To the reader: each result here is what a machine-learned model estimates the named functional would give, not a calculation or measurement. Some random noise has been added.

The ML-predicted HSE06 binding energy of the complex (neutral defects, positive if bound) for substitutional Ba complexed with substitutional Sr (BaGe–SrGe) in Ge (germanium) is about 2.17 eV.
Property: Eb (neutral pair from neutral constituents, positive = bound); system: a substitutional Ca dopant next to Pt in an interstitial position (Ca_Si–Ptᵢ) in Si (silicon); ML-predicted HSE06 value: 3.2 eV.
ML-predicted HSE06 total binding energy (fully separated minus clustered, neutral charge states throughout) for a vacancy with one S and two Ga on neighbouring lattice sites in diamond-cubic Ge: 4.4 eV.
The predicted binding energy (positive if they attract) (between neutral defects) for interstitial Mn next to interstitial Ni in diamond cubic Si (Fd-3m), using ML-predicted HSE06, is 1.5 eV.
Note on the Hf_i defect attached to a vacancy with two Si on neighbouring lattice sites in diamond-cubic germanium (Fd-3m): trapping energy (energy released when the neutral cluster binds one more neutral interstitial) with ML-predicted HSE06 is about 3.3 eV.
In ML-predicted HSE06, the binding energy Eb (neutral defects, positive = bound) associated with Cl on Ge's site next to interstitial Ta in diamond-cubic Ge (Fd-3m) is about 2.01 eV.
